Every entry in this file is a machine-learned estimate of what the listed functional would return, not a calculated or measured result. Some random noise has been added.

With exchange and correlation described by ML-estimated r2SCAN, the segregation energy (energy change on moving the dopant from inside the semiconductor to its most stable interface site) for interstitial Ag in the interfacial region of Sr (fcc)/Si(110) (remark: an idealized interface) is about -2.9 eV.
The interface segregation energy (lowest-energy interface site minus semiconductor bulk site) obtained with ML-estimated r2SCAN for N on the Si sublattice placed at the Na-on-Si(001) interface (remark: an idealized interface) is about -1.91 eV.
Evaluating the relaxed separation energy per unit area for CoSi2(111) (fluorite structure) coated with NiAl(110), with H at 1/3 monolayer coverage at the boundary (remark: this method has passed no lab check, and failed one on pairs that react) with ML-estimated r2SCAN+rVV10 gives 2.3 J/m2.
In the ML-estimated r2SCAN description of the Co_i defect located at the Si(111)/RhSn2 boundary (remark: an idealized interface), the segregation energy (best interface site versus semiconductor bulk, negative values favour pile-up) is -1.51 eV.
For the Nb-on-Y substitution directly beside interstitial Zr in Y2O3, the pair dissociation energy (energy needed to split the neutral pair into isolated neutral defects) at the ML-estimated HSE06 level of theory is about 1.47 eV.
Within ML-estimated HSE06, the sequential binding energy (energy with which the preformed neutral cluster holds one further neutral interstitial) for the complex formed when the Ru interstitial joins the vacancy-centred N4V cluster in Si comes to about 0.1 eV.
Modelling a complex of In occupying one Zn site and one Sb atom in place of a host O atom at nearest-neighbour separation in wurtzite ZnO (remark: all defects neutral) with ML-estimated HSE06, one finds that the pairwise binding energy is 1.1 eV.
Our ML-estimated HSE06 estimate of the pairwise binding energy for an extra H atom between lattice sites in the first coordination shell of an interstitial W atom in α-Al2O3 (remark: all defects neutral) is about 1.82 eV.
ML-estimated r2SCAN puts the separation energy per unit area (after relaxation, impurity kept on the side that minimizes the energy) for an interface holding S at a coverage of 1.12 ML between In(101) and Sr-ended SrVO3(001) (cubic perovskite structure) (remark: not checked against measurements) at 0.93 J/m2.
Property: interstitial trapping energy; system: Ge containing the Cl interstitial attached to a single As3V defect (remark: all defects neutral); ML-estimated HSE06 value: 2.7 eV.
Note that the ML-estimated HSE06 total neutral-cluster binding energy for a cluster of three Al and one Si substituted next to a vacancy in Ge is 1.4 eV.
The pairing energy (isolated neutral defects minus neutral pair, positive if bound) obtained with ML-estimated HSE06 for an extra Zn atom between lattice sites directly beside a single Ru atom replacing Ge in SiGe is 2.0 eV.
